Estimates for ideal, clean interfaces

| compound | functional | work of separation [J/m²] |
|---|---|---|
| P63/mmc Ti2GaC(0001) on I4/mcm Zr2Ni(211) | ML-r2SCAN+rVV10 | 3.93 |